Properties predicted by machine learning for real and hypothetical materials (not calculations):

ML-DFT (r2SCAN) predicts that CoGaMn (I-4m2, tetragonal) has a predicted energy band gap of 0.0 eV.

ML-r²SCAN+rVV10 gives strontium tetrachloroaluminate (P2/c, monoclinic) a predicted energy band gap of 6.1 eV.

ML-DFT (r2SCAN) predicts that La4PdPt3Sr2 (P-4m2, tetragonal) has a predicted energy band gap of 0.0 eV.

ML-DFT (r2SCAN) gives InN3SiZn (P21, monoclinic) a predicted energy band gap of 2.0 eV.

ML-r²SCAN+rVV10 gives InS3Sb3TeY10 (Cccm, orthorhombic) a predicted energy band gap of 0.0 eV.

ML-r²SCAN+U gives O4VW (C2/m, monoclinic) a predicted energy band gap of 0.7 eV.

ML-r²SCAN+D4 gives MnNiTe6 (R-3, rhombohedral) a predicted energy band gap of 0.0 eV.

ML-DFT (r2SCAN) gives Ag5Ga5Zn2 (C2/m, monoclinic) a predicted energy band gap of 0.0 eV.